Calculated results with some random noise added

Co_i diffusion in hexagonal WS2 (P63/mmc) (bulk 2H, neutral charge state, unpaired electrons: 1) was studied in approximate r2SCAN, where its migration barrier in the (0 0 1) plane equals 0.78 eV.
Cl_i diffusion in cubic SiC (F-43m) (3C, 1- charge state) was studied in approximate r2SCAN (remark: At the lowest form or the saddle a carrier is only weakly bound, and spreads over much of the supercell), where its 3D migration barrier equals 1.24 eV.
Si migration by the interstitial mechanism in GaP (F-43m) (zinc-blende, charge +2) was studied in approximate r2SCAN, where its 3D migration barrier equals 0.39 eV.
Ag_i diffusion in cubic Y2O3 (Ia-3) (bixbyite, 1+ charge state) was studied in approximate r2SCAN, where its 3D migration barrier equals 0.52 eV.
W_i diffusion in cubic ZnSe (F-43m) (zinc-blende, 1+ charge state, unpaired electrons: 1) was studied in approximate r2SCAN (remark: The search reached its limit of time before it had tried every likely hop, so a lower path is likelier than usual; If the spin changes on the way, to 3 unpaired electrons, the barrier in r2SCAN could be as low as 0.72 eV), where its 3D migration barrier equals 0.59 eV.
Within approximate r2SCAN, Mo_i diffusion in cubic BN (F-43m) (zinc-blende, 2+ charge state) is found to have a 3D migration barrier of 1.66 eV.
Ru_i diffusion in tetragonal GeO2 (P42/mnm) (rutile, 2+ charge state) was studied in approximate HSE06, where its barrier to migration in the [1 0 0] direction equals 2.86 eV.
Within approximate HSE06, Mn_i diffusion in tetragonal HfSiO4 (I41/amd) (zircon-type, neutral charge state, unpaired electrons: 3) is found to have a barrier to migration in the [0 0 1] direction of 0.26 eV.
Sn_i diffusion in rhombohedral AlLaO3 (R-3c) (rhombohedral, 4+ charge state) was studied in approximate r2SCAN (remark: In r2SCAN a form with the displaced host atom further from the guest, or the host further rearranged, lies up to 0.5 eV below the lowest compact form), where its 3D migration barrier equals 2.93 eV.
Cl migration by the vacancy mechanism in In2O3 (Ia-3) (bixbyite, on O's site, paired with a vacancy of O, charge +3) was studied in approximate r2SCAN, where its 3D migration barrier equals 2.26 eV.
Within approximate r2SCAN, P_i diffusion in rhombohedral TaLiO3 (R3c) (rhombohedral, 5+ charge state) (remark: In r2SCAN a form with the displaced host atom further from the guest, or the host further rearranged, lies up to 1.1 eV below the lowest compact form; The lowest form's or the saddle's largest moves, in the smaller cell and then in HSE06, add up to over 0.8 Å, so HSE06's value is less sure) is found to have a 3D migration barrier of 2.32 eV.
Ga_i diffusion in monoclinic Al2O3 (C2/m) (θ-phase, 1+ charge state) was studied in approximate r2SCAN, where its barrier to migration in the [0 1 0] direction equals 0.68 eV.
Within approximate r2SCAN, S_i diffusion in tetragonal ZrSiO4 (I41/amd) (zircon-type, 2+ charge state) is found to have a barrier to migration in the [0 0 1] direction of 1.68 eV.
Vacancy-mediated Be diffusion on the Zn sublattice in cubic ZnTe (F-43m) (zinc-blende, 2- charge state) was studied in approximate r2SCAN, where its 3D migration barrier equals 1.58 eV.
Vacancy-mediated Mg diffusion on the Ga sublattice in cubic GaAs (F-43m) (zinc-blende, 4- charge state) was studied in approximate r2SCAN (remark: The guest and the vacancy have formal charges of one sign, so they may repel, and be kept together only by the definition; In r2SCAN a form with the empty site further from the guest, or the host further rearranged, lies up to 0.2 eV below the lowest compact form; The r2SCAN search in 216 sites also met a path whose top is at only about 1.8 eV), where its 3D migration barrier equals 2.04 eV.
Within approximate HSE06, F_i diffusion in tetragonal TiO2 (P42/mnm) (rutile, 1+ charge state) (remark: At the highest saddle the closed shell isn't the lowest electronic state) is found to have a barrier to migration in the [1 -1 0] direction of 2.9 eV.
Au migration by the interstitial mechanism in ZrO2 (P21/c) (monoclinic, charge -1) was studied in approximate HSE06 (remark: The r2SCAN search in 96 sites also met a path whose top is at only about 1.3 eV), where its migration barrier in the (1 0 0) plane equals 2.51 eV.